Machine-learning estimates for materials that may not exist (not first-principles results):

## SrSbGaO<sub>4</sub> (Cmcm)
ML-r²SCAN results
longitudinal acoustic velocity: 4.68 km/s

## NaPMoO<sub>5</sub> (C2)
ML-r²SCAN results
longitudinal acoustic velocity: 6.28 km/s

## yttrium vanadium oxide YV<sub>2</sub>O<sub>4</sub> (I4<sub>1</sub>/amd)
ML-r2SCAN+U results
longitudinal acoustic velocity: 6.94 km/s

## rubidium cadmium bromide RbCdBr<sub>3</sub> (Pnma)
ML-r2SCAN+rVV10 results
longitudinal acoustic velocity: 2.82 km/s

## intermetallic AgRhNi (Imma)
ML-r²SCAN results
longitudinal acoustic velocity: 4.98 km/s

## iron nickel phosphide Fe<sub>3</sub>Ni<sub>28</sub>P<sub>4</sub> (Amm2)
ML-r²SCAN results
longitudinal acoustic velocity: 6.10 km/s

## Al<sub>2</sub>Ag<sub>2</sub>SnIrSe<sub>8</sub> (P2<sub>1</sub>/c)
ML-r²SCAN results
longitudinal acoustic velocity: 3.37 km/s

## AcSeCl (P4/nmm)
ML-r²SCAN results
longitudinal acoustic velocity: 3.84 km/s

## Sc6V7Al16 (Fm-3m)
ML-r²SCAN results
longitudinal acoustic velocity: 7.54 km/s

## intermetallic Ca<sub>15</sub>Ti<sub>8</sub>Sn<sub>10</sub>Pt<sub>12</sub> (Cm)
ML-r²SCAN results
longitudinal acoustic velocity: 4.19 km/s

## zirconium gallium antimonide Zr<sub>5</sub>Ga<sub>3</sub>Sb (P6<sub>3</sub>/mcm)
ML-r²SCAN results
longitudinal acoustic velocity: 5.43 km/s

## Zr<sub>9</sub>SbAs<sub>2</sub>Pt<sub>10</sub> (P2<sub>1</sub>/c)
ML-r²SCAN results
longitudinal acoustic velocity: 4.50 km/s